# Values estimated by a neural network for possibly hypothetical materials

| Compound | Space group | Method | States at the Fermi level [per eV per atom] |
|---|---|---|---|
| Hf$_2$CuGeS$_3$ | Cmcm, no. 63 | ML-r²SCAN | 0.260 |
| V$_{10}$P$_6$C | P-31m, no. 162 | ML-r²SCAN | 0.661 |
| Am$_3$Ge$_3$Cl$_2$ | C2/m, no. 12 | ML-r2SCAN+rVV10 | 0.628 |
| Sr$_6$Y$_4$CrGa$_{27}$ | R-3m, no. 166 | ML-r²SCAN | 0.294 |
| PtTiNiCu | P6$_3$mc, no. 186 | ML-r²SCAN | 0.553 |
| Ca$_2$Sr$_3$Bi$_3$ | P6$_3$/mcm, no. 193 | ML-r2SCAN+rVV10 | 0.0384 |
| Ti$_3$C$_2$S | Immm, no. 71 | ML-r²SCAN | 0.362 |
| Co$_3$Ir | I4/mmm, no. 139 | ML-r²SCAN | 0.78 |
| Zr$_6$RhPt$_5$ | Cmmm, no. 65 | ML-r²SCAN | 0.80 |
| EuCd$_2$ | Fd-3m, no. 227 | ML-r²SCAN | 0.704 |
| Co$_3$MoPd$_{14}$ | Amm2, no. 38 | ML-r²SCAN | 0.76 |
| Er$_4$Ti$_2$Si$_3$Ge$_3$Pt$_8$ | Fmm2, no. 42 | ML-r²SCAN | 0.336 |
| Y2Ta6Nb3GaIr | P-4 | ML-r²SCAN | 0.98 |
| ScZr5P6 | C2/m | ML-r²SCAN | 0.402 |
| Sc$_3$Zr$_3$PdAs$_2$ | P-62m, no. 189 | ML-r²SCAN | 0.79 |
| NbZn$_2$Hf | P4/mmm, no. 123 | ML-r²SCAN | 0.567 |
| Cu4Au4P | I4/mmm | ML-r²SCAN | 0.278 |
| La3Y6Mg3Ag4 | Pmm2 | ML-r²SCAN | 0.97 |
| Pd8Au2Si | C2/m | ML-r²SCAN | 0.536 |
| CoHf$_3$ | P-6m2, no. 187 | ML-r²SCAN | 1.02 |
| Mg2Ga7In | P-4m2 | ML-r²SCAN | 0.266 |
| Y$_7$Te$_5$ | C2/m, no. 12 | ML-r²SCAN | 0.543 |
| Ti$_2$Zn$_{21}$O$_6$ | Fm-3m, no. 225 | ML-r²SCAN | 0.204 |
| ZnCoAs | P-62m, no. 189 | ML-r²SCAN | 0.331 |
| Ti$_2$Nb$_2$Ru | I4/mmm, no. 139 | ML-r²SCAN | 1.03 |
| Sc$_3$Rh$_2$Ag | P4/mmm, no. 123 | ML-r²SCAN | 0.487 |
| Cs$_3$V$_2$Cl$_8$ | C2/m, no. 12 | ML-r2SCAN+U+rVV10 | 0.533 |
| Mo$_3$Al$_2$RhSi$_3$ | C2, no. 5 | ML-r²SCAN | 0.561 |
| Ti6Mo2N9 | Imm2 | ML-r²SCAN | 0.318 |
| Hf$_8$ZnGa$_7$Ni$_8$Ir$_8$ | F-43m, no. 216 | ML-r²SCAN | 0.446 |
| TaTi$_6$AlPd$_3$Au$_3$ | P4/mmm, no. 123 | ML-r²SCAN | 0.659 |
| Hf$_2$Pd$_3$Au | P4mm, no. 99 | ML-r²SCAN | 0.305 |